Estimates from a network trained on simulations for real and hypothetical materials (not calculations):

According to ML-r²SCAN, a neutral missing Nb atom in Nb3Si (space group Fmm2) (in the niobium-rich limit) has a ΔEf of 2.60 eV.